Surrogate-model predictions

hexagonal CdSe(10-10)/trigonal SrMg2Bi2(10-11) junction by surrogate r2SCAN+rVV10 => work per unit area to separate the interface into two free surfaces 0.5 J m⁻²
Fm-3m Au(111) on P4/nmm PrOI(001) by surrogate r2SCAN+rVV10 (remark: this method failed a lab check: work of separation) => work per unit area to separate the interface into two free surfaces 0.4 J m⁻²
tetragonal NbPd3(112)/hexagonal Pm(0001) junction by surrogate r2SCAN+rVV10 => work per unit area to separate the interface into two free surfaces 3.4 J m⁻²
Mo2B(101) with a Co(0001) overlayer by surrogate r2SCAN+rVV10 (remark: this method has passed no lab check, and failed one on pairs that react) => reversible work per unit area to separate the interface into two free surfaces 4.5 J m⁻²
P-3m1 SrMg2Bi2(10-11) on C2/m AlNbO4(20-1) by surrogate r2SCAN+rVV10 => work per unit area to separate the interface into two free surfaces 0.6 J m⁻²
cubic FeCo(110)/tetragonal CuGaSe2(101) junction by surrogate r2SCAN+rVV10 (remark: this method failed a lab check: work of separation) => work per unit area to separate the interface into two free surfaces 1.9 J m⁻²
C2/m Al2O3(100) on Fm-3m SnTe(100) by surrogate r2SCAN+rVV10 => work per unit area to separate the interface into two free surfaces 0.3 J m⁻²
Pm-3m AuZn(110) on Fd-3m NdMg2(110) by surrogate r2SCAN+rVV10 => work per unit area to separate the interface into two free surfaces 2.4 J m⁻²
P21/m ZrTe3(001) on I4/mmm In(101) by surrogate r2SCAN+rVV10 => work per unit area to separate the interface into two free surfaces 0.6 J m⁻²
L10 MnPt(001)/tetragonal Cu2ZnSnSe4(100) junction by surrogate r2SCAN+rVV10 (remark: this method failed a lab check: work of separation) => work per unit area to separate the interface into two free surfaces 2.2 J m⁻²
cubic LaH2(111)/β-BaO2H2(001) junction by surrogate r2SCAN+rVV10 (remark: this method failed a lab check: work of separation) => work per unit area to separate the interface into two free surfaces 1 J m⁻²
cubic Rb2PbCl6(111)/tetragonal MgSiAs2(100) junction by surrogate r2SCAN+rVV10 => work per unit area to separate the interface into two free surfaces 1.5 J m⁻²
Mn5Si3-type Y5Si3(10-10)/fcc Cu(111) junction by surrogate r2SCAN+rVV10 => work per unit area to separate the interface into two free surfaces 2.9 J m⁻²
orthorhombic PtGe(101)/fcc Al(111) junction by surrogate r2SCAN+rVV10 => work per unit area to separate the interface into two free surfaces 2.5 J m⁻²
rhombohedral KSmS2(10-14)/cubic Si(100) junction by surrogate r2SCAN+rVV10 => work per unit area to separate the interface into two free surfaces 1 J m⁻²
P63/mmc TaS2(0001) on R-3 MgTiO3(0001) by surrogate r2SCAN+rVV10 (remark: this method failed a lab check: work of separation) => work per unit area to separate the interface into two free surfaces 0.6 J m⁻²